Task: estimate the ML-r2SCAN meta-GGA result for hexagonal Ta3MoN4 (P-6m2, hexagonal).
Answer: G-modulus 232 GPa

Task: estimate the ML-r2SCAN+rVV10 result for Tb4SnS3 (I4/mmm).
Answer: G-modulus 54 GPa

Q: What does an ML model of the study of a defect (r2SCAN+rVV10, against HSE06's band edges) give for Sb on Sn's site in Mg2Sn2AsP3 (C2) (remark: further charges may be stable)?
A: The defect formation energy at mid-gap under the most favorable growth conditions is 1.08 eV.

Task: estimate the ML-r2SCAN+rVV10 result for amorphous HfZrAlSiOxNy (Hf:Zr:Al:Si = 55:29:9:7, O:N = 80:20) (remark: a learned potential made the glass).
Answer: ΔE_form -3.18 eV atom⁻¹

Q: What does ML-r2SCAN meta-GGA give for orthorhombic Am3GaN (Cmcm, orthorhombic)?
A: The formation energy from the elements is -0.78 eV atom⁻¹.

Q: What does ML-r2SCAN meta-GGA give for orthorhombic YB (Cmcm, orthorhombic)?
A: The bulk resistivity at room temperature is 27.1 μΩ·cm.

Q: What does ML-r2SCAN+rVV10 give for Cmcm SrSn(111) on I4/mmm Rb2CaH4(001) (remark: this method failed a lab check)?
A: The work of interfacial separation is 0.35 J/m².

Q: What does an ML model of a dielectric-dependent hybrid with spin–orbit coupling give for the KxNa1−xSbO3 (x = 0.5)/silver tantalate heterojunction on KTa0.5Sb0.5O3(001) (remark: this method failed a lab check)?
A: The conduction band lineup (AgTaO3 measured from K0.5Na0.5SbO3) is 2.17 eV.